Machine-learning estimates, not calculations

alpha-quartz SiO<sub>2</sub> [#154], calcium dopant on a silicon site neighboring a hafnium dopant on a silicon site
functional: ML-predicted HSE06
remark: shallow levels aren't counted
transition level ε(-/2-) measured from the VBM: 3.54 eV

rutile TiO<sub>2</sub>, diffusion of titanium-site copper via titanium vacancies, q = -6
functional: ML-estimated r2SCAN
migration barrier: 1.6 eV

Al, diffusion of aluminum-site gallium via aluminum vacancies
functional: ML-r2SCAN
migration barrier: 0.87 eV

4H-SiC [#186], nitrogen dopant on a carbon site neighboring interstitial iron
functional: estimated HSE06
remark: shallow levels aren't counted
transition level ε(+/0) measured from the VBM: 3.02 eV